Q: What does ML-HSE06 hybrid DFT give for monoclinic C6H10GdN3O11P2 [C2/c]?
A: The estimated band gap is 5.13 eV.

Task: estimate the ML-HSE06 hybrid DFT result for monoclinic La11Si9TcP19 [P21/m].
Answer: estimated band gap 0.18 eV

Task: estimate the ML-HSE06 hybrid DFT result for triclinic LiScAg15Al7Bi8O32 [P1].
Answer: estimated band gap 2.45 eV

Q: What does ML-HSE06 hybrid DFT give for orthorhombic ZnSnO2 [Pnnm]?
A: The estimated band gap is 2.85 eV.

Q: What does ML-HSE06 hybrid DFT give for hexagonal LiI [P63/mmc]?
A: The estimated band gap is 5.15 eV.

Task: estimate the ML-HSE06 hybrid DFT result for hexagonal PtSe [P6222].
Answer: estimated band gap 0.17 eV

Q: What does ML-HSE06 hybrid DFT give for triclinic Ba3FS2 [P1]?
A: The estimated band gap is 0.18 eV.

Q: What does ML-HSE06 hybrid DFT give for triclinic Mn3Sn(PSr4)4 [P1]?
A: The estimated band gap is 0.00 eV.

Q: What does ML-HSE06 hybrid DFT give for rhombohedral Rb4SrF6 [R-3c]?
A: The estimated band gap is 7.73 eV.

Q: What does ML-DD-r2SCANH give for monoclinic PuTi2O6 [C2/m]?
A: The estimated band gap is 3.17 eV.

Task: estimate the ML-HSE06 hybrid DFT result for orthorhombic Mg3Tl2Ag6Te5O12 [Imma].
Answer: estimated band gap 1.68 eV

Q: What does ML-HSE06 hybrid DFT give for Cs3Co2Br8 [P-3]?
A: The estimated band gap is 0.03 eV.

Q: What does ML-HSEsol give for Ge2SBr2 [C2/m]?
A: The estimated band gap is 1.92 eV.

Task: estimate the ML-HSE06 hybrid DFT result for triclinic Li4BaSrCaSi2N6 [P1].
Answer: estimated band gap 3.36 eV

Q: What does ML-GW (G0W0 from r2SCAN) give for orthorhombic AgGaTeS [I212121]?
A: The estimated band gap is 1.65 eV.

Task: estimate the ML-HSE06 hybrid DFT result for triclinic Li3FeMo2O6(AsO4)2 [P-1].
Answer: estimated band gap 3.79 eV

Task: estimate the ML-HSE06 hybrid DFT result for orthorhombic AsPSe3 [Pnn2].
Answer: estimated band gap 2.01 eV

Task: estimate the ML-HSE06 hybrid DFT result for monoclinic In2C6O4Br2·2H2O [P21/c].
Answer: estimated band gap 3.70 eV

Q: What does ML-HSE06 hybrid DFT give for orthorhombic Na3Sr2EuSb2As [Amm2]?
A: The estimated band gap is 1.25 eV.

Q: What does ML-HSE06 hybrid DFT give for tetragonal Mg3Ru2O7 [I4/mmm]?
A: The estimated band gap is 0.00 eV.

Q: What does ML-HSE06 hybrid DFT give for monoclinic KCrNi2AgPt3S2 [C2]?
A: The estimated band gap is 0.00 eV.

Task: estimate the ML-HSE06 hybrid DFT result for PbCaTiO4 [P4/nmm].
Answer: estimated band gap 2.72 eV

Q: What does ML-HSE06 hybrid DFT give for Rb3Y3CeO8 [R-3m]?
A: The estimated band gap is 4.32 eV.

Task: estimate the ML-HSE06 hybrid DFT result for cubic Cs3Sr7V [Im-3m].
Answer: estimated band gap 0.00 eV

Task: estimate the ML-HSE06 hybrid DFT result for tetragonal Nd6CoO12 [P422] (remark: 4f levels left out).
Answer: estimated band gap 1.44 eV

Task: estimate the ML-G0W0 with spin-orbit coupling result for monoclinic Na2HgSiTe3S [Cm].
Answer: estimated band gap 1.92 eV

Task: estimate the ML-HSE06 hybrid DFT result for Sr2CaGaMo3O10 [Pnc2].
Answer: estimated band gap 0.79 eV

Q: What does ML-HSE06 hybrid DFT give for tetragonal Ca2BeGe2O7 [P-421m]?
A: The estimated band gap is 5.68 eV.

Q: What does ML-HSE06 hybrid DFT give for Cs2As6Te [P-1]?
A: The estimated band gap is 1.69 eV.

Task: estimate the ML-HSE06 hybrid DFT result for rhombohedral Cs4TlRa2BiO6 [R3m].
Answer: estimated band gap 2.60 eV

Task: estimate the ML-HSE06 hybrid DFT result for monoclinic Ca4MnMoO8 [C2/m].
Answer: estimated band gap 1.63 eV

Q: What does ML-HSE06 hybrid DFT give for La9Yb4Mg2Se20 [Aea2]?
A: The estimated band gap is 1.14 eV.